Machine-learning estimates, not calculations

[ML-predicted DFT-HSE06] wurtzite BeO, oxygen-site carbon next to oxygen-site sulfur (C(O)–S(O)): binding energy Eb for C(O)′′ + S(O)× ⇌ (C(O)-S(O))′′ (energy released on pairing) = 0.7 eV
[surrogate DFT-HSE06] gallium arsenide (GaAs), arsenic-site carbon next to gallium-site indium (C(As)–In(Ga)): binding energy Eb for neutral pair from neutral constituents (energy released on pairing) = 0.07 eV
[surrogate DFT-HSE06] alpha-Al₂O₃ (R3̄c), aluminum-site calcium next to a nitrogen interstitial defect (Ca(Al)–Nᵢ): binding energy Eb for Ca(Al)′ + Nᵢ•• ⇌ (Ca(Al)-Nᵢ)• (energy released on pairing) = 1.4 eV
[surrogate DFT-HSE06] monoclinic HfO₂ (P2₁/c), copper interstitial defect next to a lithium interstitial defect (Cuᵢ–Liᵢ): binding energy Eb for Cuᵢ• + Liᵢ• ⇌ (Cuᵢ-Liᵢ)•• (energy released on pairing) = 0.01 eV
[estimated DFT-HSE06] monoclinic ZrO₂ (P2₁/c), beryllium interstitial defect next to a copper interstitial defect (Beᵢ–Cuᵢ): binding energy Eb for Beᵢ•• + Cuᵢ••• ⇌ (Beᵢ-Cuᵢ)••••• (energy released on pairing) = -0.8 eV
[surrogate DFT-HSE06] gallium nitride (GaN), gallium-site indium next to gallium-site tantalum (In(Ga)–Ta(Ga)): binding energy Eb for EF = Ev + Eg/2 (energy released on pairing) = 0.07 eV
[ML-estimated DFT-HSE06] 4H-SiC, carbon-site antimony next to a cobalt interstitial defect (Sb(C)–Coᵢ): binding energy Eb for EF = Ev + Eg/2 (energy released on pairing) = -0.33 eV
[surrogate DFT-HSE06] monoclinic Ga₂O₃, iron interstitial defect next to a sodium interstitial defect (Feᵢ–Naᵢ): binding energy Eb for Feᵢ•• + Naᵢ• ⇌ (Feᵢ-Naᵢ)••• (energy released on pairing) = -0.57 eV
[ML-DFT-HSE06] hexagonal BN, boron-site gallium next to boron-site sodium (Ga(B)–Na(B)): binding energy Eb for Ga(B)× + Na(B)× + h⁺ ⇌ (Ga(B)-Na(B))• (energy released on pairing) = 1.24 eV
[ML-DFT-HSE06] zinc-blende Si₀.₅Ge₀.₅, silicon-site gallium next to a manganese interstitial defect (Ga(Si)–Mnᵢ), chemically ordered alloy: binding energy Eb for EF = Ev + Eg/2 (energy released on pairing) = 0.53 eV
[surrogate DFT-HSE06] ordered Hf₀.₅Zr₀.₅O₂ (Pc), zirconium-site indium next to hafnium-site rhenium (In(Zr)–Re(Hf)), chemically ordered alloy: binding energy Eb for neutral pair from neutral constituents (energy released on pairing) = 3.3 eV
[surrogate DFT-HSE06] CuAu-I ordered In₀.₅Ga₀.₅As (P4̄m2), gallium-site phosphorus next to a vacant arsenic site (P(Ga)–Vac(As)), chemically ordered alloy: binding energy Eb for neutral pair from neutral constituents (energy released on pairing) = 0.75 eV
[estimated DFT-HSE06] α-quartz SiO2 (P3221), Nb on Si's site next to interstitial N: binding energy Eb for Nb(Si)• + Nᵢ•• ⇌ (Nb(Si)-Nᵢ)••• (energy released on pairing) = -1.41 eV
[ML-predicted DFT-HSE06] indium gallium zinc oxide (InGaZnO₄) (P2/m), gallium-site manganese next to a vacant gallium site (Mn(Ga)–Vac(Ga)), chemically ordered alloy: binding energy Eb for p-type limit, EF = Ev (energy released on pairing) = 0.6 eV
[ML-estimated DFT-HSE06] Si, phosphorus substitutional next to a manganese interstitial defect (P(Si)–Mnᵢ): binding energy Eb for EF = Ev + Eg/2 (energy released on pairing) = -0.28 eV
[ML-DFT-HSE06] cubic diamond (C), sulfur substitutional next to a fluorine interstitial defect (S(C)–Fᵢ): binding energy Eb for S(C)•• + Fᵢ′ ⇌ (S(C)-Fᵢ)• (energy released on pairing) = 2.75 eV
[surrogate DFT-HSE06] indium phosphide (InP), phosphorus-site fluorine next to indium-site gallium (F(P)–Ga(In)): binding energy Eb for neutral pair from neutral constituents (energy released on pairing) = 0.44 eV
[estimated DFT-HSE06] magnesium oxide (MgO), manganese interstitial defect next to a manganese interstitial defect (Mnᵢ–Mnᵢ): binding energy Eb for Mnᵢ× + Mnᵢ• ⇌ (Mnᵢ-Mnᵢ)• (energy released on pairing) = 0.98 eV
[estimated DFT-HSE06] Ge, zinc substitutional next to a chromium interstitial defect (Zn(Ge)–Crᵢ): binding energy Eb for n-type limit, EF = Ec (energy released on pairing) = 0.83 eV
[ML-estimated DFT-HSE06] sinoite (Si₂N₂O), silicon-site boron next to silicon-site niobium (B(Si)–Nb(Si)): binding energy Eb for n-type limit, EF = Ec (energy released on pairing) = -0.32 eV
[estimated DFT-HSE06] bixbyite In2O3 (Ia-3), S on O's site next to Si on O's site: binding energy Eb for S(O)× + Si(O)•• ⇌ (S(O)-Si(O))•• (energy released on pairing) = 1.05 eV
[surrogate DFT-HSE06] α-quartz GeO2 (P3121), Sn on Ge's site next to interstitial Li: binding energy Eb for Sn(Ge)× + Liᵢ• ⇌ (Sn(Ge)-Liᵢ)• (energy released on pairing) = 0.07 eV
[surrogate DFT-HSE06] molybdenite (MoS₂) (P6₃/mmc), molybdenum-site calcium next to sulfur-site phosphorus (Ca(Mo)–P(S)): binding energy Eb for Ca(Mo)× + P(S)′ + h⁺ ⇌ (Ca(Mo)-P(S))× (energy released on pairing) = 1.19 eV
[ML-DFT-HSE06] romarchite (SnO), tin-site carbon next to tin-site zinc (C(Sn)–Zn(Sn)): binding energy Eb for neutral pair from neutral constituents (energy released on pairing) = 0.74 eV